Machine-learning estimates, not calculations

baddeleyite-type HfO2, nearest-neighbor pair of a N atom at an interstitial site and a Mn_Hf substitution by ML-HSE06 (remark: shallow levels aren't counted) -> (-1/-2) level measured from the valence band maximum 3.17 eV